Machine-learning estimates, not calculations

## monoclinic HfO2, Lu_Hf substitutional defect next to Mg occupying one Hf site
ML-HSE06 results
binding energy of the complex formed via Lu_Hf(-1) + Mg_Hf(-2) → Lu_Hf–Mg_Hf(-3): -0.33 eV

## wurtzite GaN [P63mc], nearest-neighbour configuration of Sb substituting for Ga and the O_N substitutional defect
surrogate HSE06 results
binding energy (positive if they attract) (O_N(+1) + Sb_Ga(+2) + 2 e⁻ → O_N–Sb_Ga(+1)): 0.54 eV

## α-Al2O3 [R-3c], Nb_Al substitution beside a C atom occupying an O site
surrogate HSE06 results
binding energy evaluated at the conduction band's bottom: -0.37 eV

## monoclinic ZrO2, B_Zr-F_O pair
ML-estimated HSE06 results
binding energy (positive if they attract) (B_Zr(-1) + F_O(+1) → B_Zr–F_O(0)): 0.79 eV

## SiC [F-43m], Lu_Si–V_Si pair in charge state +3, 3C
ML-predicted HSE06 results
long-range migration barrier: 6.17 eV

## β-Ga2O3, Si atom at an interstitial site [0]
ML-predicted r2SCAN results
kinetic barrier to long-range diffusion: 0.55 eV